Estimates from a network trained on simulations for known or invented materials (not first-principles results)

We ran ML-DFT-r2SCAN on tetragonal Sr2Ca4Ti3O12 [P4_122, #91] and found that its predicted band gap is 3.1 eV.

We ran ML-DFT-r2SCAN on cubic TiGe [P2_13, #198] and found that its G is 57 GPa.